# Neural-network predictions for possibly hypothetical materials (not first-principles results)

According to ML-DFT (r2SCAN), PrPdSbO6 [P312] (300 K) has a median τph (heat carriers) of 13 ps.
According to ML-DFT (r2SCAN), RbTa3O8 [P21/m] (300 K) has a median τph (heat carriers) of 7 ps.
At the ML-DFT (r2SCAN) level, LaAsP4 [P21/m] (300 K) shows a median τph (heat carriers) of 17 ps.
At the ML-DFT (r2SCAN) level, LaCaSbO [P4/nmm] (300 K) shows a median τph (heat carriers) of 9 ps.
At the ML-r2SCAN+rVV10 level, Re2TeS6 [C2/m] (at 300 K) shows a median τph (heat carriers) of 27 ps.
According to ML-DFT (r2SCAN), Li2VF6 [P42/mnm] (at 300 K) has a median τph (heat carriers) of 2.1 ps.
According to ML-DFT (r2SCAN), H2PdCl4 [P4/ncc] (300 K) has a median τph (heat carriers) of 5 ps.
According to ML-DFT (r2SCAN), Ba6ZnIr2O12 [C2/m] (at 300 K) has a median τph (heat carriers) of 13 ps.
According to ML-r2SCAN+rVV10, AgIn5Se4S4 [P-42m] (at 300 K) has a median τph (heat carriers) of 14 ps.
According to ML-DFT (r2SCAN), KNaTlNbO5 [P4/nmm] (at 300 K) has a median τph (heat carriers) of 5 ps.
According to ML-DFT (r2SCAN), Er2O2S (erbium oxysulphide) [P-3m1] (300 K) has a median τph (heat carriers) of 24 ps.
At the ML-DFT (r2SCAN) level, PrIrH6 [R-3m] (at 300 K) shows a median τph (heat carriers) of 11 ps.
According to ML-DFT (r2SCAN), Li2TmGa2AgS6 [Cm] (300 K) has a median τph (heat carriers) of 10 ps.
At the ML-DFT (r2SCAN) level, C8H7NdO9 [P21/c] (300 K) shows a median τph (heat carriers) of 6 ps.
At the ML-DFT (r2SCAN) level, Ca2TiS4 [P4322] (300 K) shows a median τph (heat carriers) of 7 ps.
According to ML-DFT (r2SCAN), LiZnPO4 [R3] (at 300 K) has a median τph (heat carriers) of 23 ps.
At the ML-DFT (r2SCAN) level, BaAl4O7 [Pnma] (300 K) shows a median τph (heat carriers) of 0.8 ps.
At the ML-r2SCAN+U level, YCr(BO3)2 [R-3] (300 K) shows a median τph (heat carriers) of 11 ps.
According to ML-r2SCAN+U, TaWO4 [Cmmm] (at 300 K) has a median τph (heat carriers) of 14 ps.
At the ML-DFT (r2SCAN) level, YNb2InO8 [C2/c] (300 K) shows a median τph (heat carriers) of 5 ps.
At the ML-r2SCAN+rVV10 level, BaSr11Li6As7P3 [P-6m2] (300 K) shows a median τph (heat carriers) of 9 ps.
At the ML-DFT (r2SCAN) level, BaAl2SiS6 [P1] (300 K) shows a median τph (heat carriers) of 6 ps.
At the ML-DFT (r2SCAN) level, KLi2BN2 [I4/mmm] (300 K) shows a median τph (heat carriers) of 1.8 ps.
According to ML-r2SCAN+U, ErNi2ScO5 [Pbam] (300 K) has a median τph (heat carriers) of 12 ps.